Calculated results with some random noise added

| formula | symmetry | system | theory | remark | result |
|---|---|---|---|---|---|
| monoclinic HfO2 | - | one W atom in place of a host Hf atom next to an extra O atom between lattice sites | approximate HSE06 | W_Hf–O_i(-2) is lower with its parts further apart | energy gain upon W_Hf(0) + O_i(-2) → W_Hf–O_i(-2) 0.11 eV |
| Al2O3 | C2/m | S migration by the vacancy mechanism, θ-phase, on O's site, paired with a vacancy of O, charge 0 | approximate r2SCAN | At the highest saddle the closed shell isn't the lowest electronic state | diffusion barrier (along [0 1 0]) 3.81 eV |
| HfZrO4 | Pc | Si in place of one Hf atom beside C in place of one O atom, an ordered alloy | approximate HSE06 | - | binding energy of the complex formed via C_O(-2) + Si_Hf(0) → C_O–Si_Hf(-2) 1.62 eV |